Machine-learning estimates, not calculations

* Co₂B(110) (I4/mcm)/ScSi(010) (Cmcm): ML-r2SCAN+rVV10 separation work 4 J/m^2
* P-31m Ta2N(11-2-1) on P42/nmc HfO2(100): ML-r2SCAN+rVV10 (remark: this method failed a lab check: work of separation) separation work 1.9 J/m^2
* ZnTe(110) (F-43m)/LiCl(100) (Fm-3m): ML-r2SCAN+rVV10 separation work 0.2 J/m^2
* Mo(110) deposited on Ca-ended orthorhombic perovskite-structured CaTiO₃(010): ML-r2SCAN+rVV10 (remark: this method failed a lab check: a work of adhesion's change between two substrates) ideal work of separation (W_sep) 1.4 J/m^2
* PbTiO₃(100) (Pm-3m)/ThOSe(001) (P4/nmm): ML-r2SCAN+rVV10 separation work 0.8 J/m^2
* HfSi₂(010) (Cmcm)/WSi₂(001) (I4/mmm): ML-r2SCAN+rVV10 separation work 3.6 J/m^2
* Ni₃Si(110) (Pm-3m)/Pd₂Si(10-10) (P-62m): ML-r2SCAN+rVV10 separation work 4.2 J/m^2
* RbBr(100) (Fm-3m)/ZnSe(110) (F-43m): ML-r2SCAN+rVV10 separation work 0.2 J/m^2
* Pnma YScO3(100) on Ia-3 Gd2O3(110): ML-r2SCAN+rVV10 separation work 1.9 J/m^2
* Co₂MnAl(110) (Fm-3m)/La₂BiO₂(103) (I4/mmm): ML-r2SCAN+rVV10 separation work 1.7 J/m^2
* Pt₃Ge(101) (I4/mcm)/VB₂(10-11) (P6/mmm): ML-r2SCAN+rVV10 separation work 3 J/m^2
* PdTe(10-10) (P6₃/mmc)/Cr₅B₃(101) (I4/mcm): ML-r2SCAN+rVV10 separation work 2.7 J/m^2
* TiRe(100) (Pm-3m)/Ag₃PS₄(100) (Pmn2₁): ML-r2SCAN+rVV10 (remark: this method failed a lab check: work of separation) separation work 3.3 J/m^2
* Zr₅Si₃(10-10) (P6₃/mcm)/LaCu₂(10-11) (P6/mmm): ML-r2SCAN+rVV10 separation work 2.7 J/m^2
* Pbcn AlTaO4(010) on Pnma Ca2Ge(100): ML-r2SCAN+rVV10 separation work 1.4 J/m^2
* BaPd(010) (Cmcm)/Rb₂SnCl₆(100) (Fm-3m): ML-r2SCAN+rVV10 (remark: this method failed a lab check: work of separation) separation work 1 J/m^2
* Ti₅Si₃(10-11) (P6₃/mcm)/Co(111) (Fm-3m): ML-r2SCAN+rVV10 separation work 4.1 J/m^2
* WS₂(0001) (P6₃/mmc)/Li₂Se(111) (Fm-3m): ML-r2SCAN+rVV10 separation work 0.3 J/m^2
* WN(0001) (P-6m2)/Ca₂Ta₂O₇(110) (Fd-3m): ML-r2SCAN+rVV10 (remark: this method failed a lab check: work of separation) separation work 1.3 J/m^2
* P21/m Pt6Si5(001) on Pa-3 ZnSe2(110): ML-r2SCAN+rVV10 (remark: this method failed a lab check: work of separation) separation work 1.4 J/m^2
* Ni₃Se₂(01-12) (R32)/PtP₂(100) (Pa-3): ML-r2SCAN+rVV10 (remark: this method failed a lab check: work of separation) separation work 1.7 J/m^2
* RuO₂(110) (P4₂/mnm)/Mo₃Ga(100) (Pm-3n): ML-r2SCAN+rVV10 separation work 3.7 J/m^2
* PtSn(10-10) (P6₃/mmc)/NbC(100) (Fm-3m): ML-r2SCAN+rVV10 separation work 1.2 J/m^2
* AuSn₄(010) (Ccce)/Na₂HgO₂(001) (I4/mmm): ML-r2SCAN+rVV10 (remark: this method failed a lab check: work of separation) separation work 0.5 J/m^2